{"compound": "CCl₁₂Pu₆", "space_group": "R3̄", "method": "ML-r2SCAN", "shear modulus of elasticity [GPa]": 15}
{"compound": "Al₈MoW₂", "space_group": "C2/m", "method": "ML-r2SCAN", "shear modulus of elasticity [GPa]": 118}
{"compound": "CrPt₆Ti", "space_group": "P4/mmm", "method": "ML-r2SCAN", "shear modulus of elasticity [GPa]": 105}
{"compound": "OSe₃Zr₂", "space_group": "P3̄m1", "method": "ML-r2SCAN", "shear modulus of elasticity [GPa]": 20}
{"compound": "Ag₇Ni₂Sr₃", "space_group": "I4/mmm", "method": "ML-r2SCAN+rVV10", "shear modulus of elasticity [GPa]": 24}
{"compound": "Lu₁₀Pd₄Pt₄Sb₂Si", "space_group": "I4/mmm", "method": "ML-r2SCAN", "shear modulus of elasticity [GPa]": 40}
{"compound": "BaCaGeRh", "space_group": "R3m", "method": "ML-r2SCAN+rVV10", "shear modulus of elasticity [GPa]": 8}
{"compound": "ErHO₅S", "space_group": "P2₁/c", "method": "ML-r2SCAN", "shear modulus of elasticity [GPa]": 45}